These calculated values have been blurred a little, so none is exact.

The approximate DFT-HSE06 value of the metastable (+2/+3) defect level above the top of the valence band for a H interstitial adjacent to a Cl atom occupying an O lattice site in monoclinic ZrO₂ is 0.3 eV.
Approximate DFT-HSE06 predicts the complex binding energy for neutral pair from neutral constituents (> 0 is attractive) for a Cl atom occupying an O lattice site adjacent to a C atom occupying an O lattice site in alpha-Al₂O₃ (R3̄c) to be about 5.7 eV.
If approximate r2SCAN+rVV10 with HSE06 band edges is used for an YNi₂(111) contact on tetragonal GeO₂(101) (remark: this method failed a lab check: a barrier's change between two metals on one substrate), the resulting Schottky barrier to the conduction band is about 0.02 eV.
The approximate r2SCAN+rVV10 with HSE06 band edges data give the CBM of the film relative to the substrate for the Ga₂AsP(100) [zincblende (110)]/cubic LaAlO₃(110) heterointerface as 0.9 eV.
The short answer is that the approximate DFT-HSE06 complex binding energy for In_Hf⁰ + Sn_Hf⁰ -> (In_Hf-Sn_Hf)⁰ (> 0 is attractive) for a Sn atom occupying a Hf lattice site adjacent to an In atom occupying a Hf lattice site in baddeleyite-type HfO₂ is 0.37 eV.
Next is WSe2 on SnS (remark: this method failed a lab check: barrier for holes), where approximate r2SCAN+rVV10 with HSE06 band edges puts the VBM of the bottom layer relative to the top layer at about 0.4 eV.
If approximate DFT-r2SCAN is used for Mg_Ge or Mg_Si at the Si₀.₅Ge₀.₅/Ge(001) heterointerface (2D concentration of 1.55×10¹⁴ atoms per cm²) (remark: the alloy is an ordered stand-in), the resulting solute segregation energy ΔE_seg referenced to a bulk-like site in Ge is about 0.0 eV.
Density functional theory with approximate DFT-HSE06 puts the (0/+3) defect level above the top of the valence band for a H interstitial adjacent to a N atom occupying an O lattice site in c-In₂O₃ at 1.0 eV.
With exchange and correlation described by approximate r2SCAN+rVV10 with HSE06 band edges, the VBM of the bottom layer relative to the top layer for ZrSeS on Sb2Te3 (remark: this method failed a lab check: barrier for holes) is 0.93 eV.
The complex binding energy for Sn_Si⁰ + Zr_Si⁰ -> (Sn_Si-Zr_Si)⁰ (> 0 is attractive) that approximate DFT-HSE06 assigns to a Zr atom occupying a Si lattice site adjacent to a Sn atom occupying a Si lattice site in alpha-quartz SiO₂ is -0.3 eV.
For HgₓZn₁₋ₓS (x = 0.5)/HgₓMg₁₋ₓS (x = 0.25) on ZnSe(001), the approximate HSE06+SOC CBM of the second layer relative to the first layer is about 0.47 eV.
If approximate HSE06+SOC is used for Al0.4375Ga0.5625N/In0.3125Al0.25Ga0.4375N on GaN(10−10), the resulting CBM of the second layer relative to the first layer is about -0.97 eV.
Evaluating the complex binding energy for Fermi energy at mid-gap (> 0 is attractive) for a Ta atom occupying a Mo lattice site adjacent to an O atom occupying a S lattice site in 2H-MoS₂ (P6₃/mmc) with approximate DFT-HSE06 gives about 0.50 eV.
Modelling 3C-SiC(001) contacted by ScRu (remark: this method failed its lab check) with approximate r2SCAN with HSE06 band edges, one finds that the Schottky barrier to the conduction band is 0.21 eV.
Based on approximate DFT-r2SCAN, the site energy when replacing phosphorus in the interior of InP, with the main interface site taken as zero for tellurium sitting on arsenic or phosphorus sites where the In₀.₅Al₀.₅As layer meets the underlying InP(001) (2D concentration of 1.43×10¹⁴ atoms per cm²) is estimated at -0.04 eV.
Density functional theory with approximate r2SCAN+rVV10 with HSE06 band edges puts the VBM of the film relative to the substrate for the NbRuSb(110)/TiNiSn(110) heterointerface at -0.13 eV.
